Surrogate-model predictions

ML-estimated r²SCAN+rVV10 gives Ca (001) bonded to V-terminated SrVO3 (001) (remark: this method has passed no lab check, and failed one on pairs that react) a W_sep of 2.35 J m-2.
ML-estimated r²SCAN+rVV10 gives the pyrochlore Bi2Ir2O7 (100)/cubic Rb2PtCl6 (100) interface (remark: this method failed a lab check: work of separation) a W_sep of 0.71 J m-2.
ML-estimated r²SCAN+rVV10 predicts that the L12 Ni3Si (111)/rhombohedral Bi2Te2S (0001) interface (remark: this method failed a lab check: work of separation) has a W_sep of 1.06 J m-2.
ML-estimated r²SCAN+rVV10 gives P63/mmc VP(10-10) on Pmmn RuB2(100) a W_sep of 2.73 J m-2.
ML-estimated r²SCAN+rVV10 gives P42/mnm CoGa3(111) on Fm-3m PbSe(111) (remark: this method failed a lab check: work of separation) a W_sep of 0.93 J m-2.
ML-estimated r²SCAN+rVV10 gives I4/mcm W2B(001) on Pm-3m ScRh3(100) a W_sep of 6.56 J m-2.
ML-estimated r²SCAN+rVV10 gives the cubic LaRu2 (110)/cubic C (110) interface (remark: this method failed a lab check: work of separation) a W_sep of 4.46 J m-2.
ML-estimated r²SCAN+rVV10 gives the orthorhombic Te2SO7 (110)/β-Mg2V2O7 (001) interface a W_sep of 0.68 J m-2.